Machine-learning estimates for real and hypothetical materials (not calculations)

[ML-r²SCAN+U] CaMn₂SnO₆ (P2₁): m*_DOS (electrons) = 1.7 m₀
[ML-r2SCAN meta-GGA] Ba₅B₄SeO₁₄ (P4/mnc): m*_DOS (electrons) = 1.5 m₀
[ML-r²SCAN+rVV10] C18H20CdN4O8 (P-1): m*_DOS (electrons) = 9 m₀
[ML-r2SCAN meta-GGA] RbAg₄F₅ (Pmn2₁): m*_DOS (electrons) = 0.5 m₀
[ML-r²SCAN+rVV10] Rb₄YNaGe₂ (P6̄m2): m*_DOS (electrons) = 0.3 m₀
[ML-r²SCAN+rVV10] AgIO2F2 (Cmcm): m*_DOS (electrons) = 2.4 m₀
[ML-r2SCAN meta-GGA] ordered AlIn₀.₅Ga₀.₅Zn₀.₅Hg₀.₅O₄ (R3): m*_DOS (electrons) = 0.3 m₀
[ML-r²SCAN+U] Sm₂MnInO₆ (P2₁/c): m*_DOS (electrons) = 3 m₀